Machine-learning estimates, not calculations

Task: estimate the ML-r2SCAN+rVV10 result for a film of AlB₂(10-11) on TaN(10-10) (P-6m2).
Answer: work per unit area to separate the interface into two free surfaces 2.13 J m-2

Task: estimate the ML-r2SCAN+rVV10 result for I-42d AgInS2(101) on Pm-3m BaSnO3(110).
Answer: work per unit area to separate the interface into two free surfaces 1.03 J m-2

Q: What does ML-r2SCAN+rVV10 give for a film of ZnAl₂Te₄(100) on K₂UO₄(001)?
A: The work per unit area to separate the interface into two free surfaces is 0.22 J m-2.

Task: estimate the ML-r2SCAN+rVV10 result for a film of AcH₂(110) on InGaO₃(11-20) (remark: this method failed a lab check: work of separation).
Answer: work per unit area to separate the interface into two free surfaces 2.41 J m-2

Task: estimate the ML-r2SCAN+rVV10 result for I-42d CuInS2(110) on Fm-3m KCl(110).
Answer: work per unit area to separate the interface into two free surfaces 0.44 J m-2

Task: estimate the ML-r2SCAN+rVV10 result for Cmcm NiB(110) on Fd-3m Si(100) (remark: this method failed a lab check: work of separation).
Answer: work per unit area to separate the interface into two free surfaces 3.43 J m-2

Q: What does ML-r2SCAN+rVV10 give for tungsten carbide-type MoC(10−11) with a Ba(110) overlayer (remark: this method has passed no lab check, and failed one on pairs that react)?
A: The reversible work per unit area to separate the interface into two free surfaces is 1.75 J m-2.

Task: estimate the ML-r2SCAN+rVV10 result for a film of BaO(100) on Pr₂O₂Te(101).
Answer: work per unit area to separate the interface into two free surfaces 0.9 J m-2